{"formula": "non-crystalline 83SiO₂·17Bi₂O₃", "xc": "ML-r²SCAN+rVV10", "remark": "a learned potential made the glass", "formation energy [eV per atom]": -2.6}
{"formula": "NdFe₆Ga₆", "sg": "No. 71", "case": "(Nd_Ga + Ga_Nd) defect complex, charge: 0", "xc": "ML-DFT (r2SCAN)", "ΔE for site exchange of a nearby atom pair [eV]": 2.5}
{"formula": "Tm₃CuPd", "sg": "No. 12", "xc": "ML-DFT (r2SCAN)", "remark": "4f levels left out", "estimated band gap Eg [eV]": 0.0}
{"formula": "Ca2Cu3ZnP4", "sg": "P-4m2", "xc": "ML-DFT (r2SCAN)", "ΔEf [eV per atom]": -0.6}
{"formula": "KCuPSe₃", "sg": "No. 1", "xc": "ML-r²SCAN+rVV10", "effective mass of holes [m_0]": 2.1}
{"formula": "Ba₂BiCoO₅", "sg": "No. 63", "xc": "ML-r²SCAN+U", "ΔEf [eV per atom]": -2.1}
{"formula": "LaFeO3", "sg": "Pnma", "case": "Ga on Fe's site", "xc": "ML-hybrid DFT (HSE06)", "remark": "further charges may be stable", "(0/+1) charge transition level above the VBM [eV]": 0.2}
{"formula": "PbTi₃O₇(100)/Bi₂GeTe₄(0001) interface, fit 2", "xc": "ML-r²SCAN+rVV10 with HSE06 band edges", "VBO (PbTi₃O₇ − Bi₂GeTe₄) [eV]": -0.9}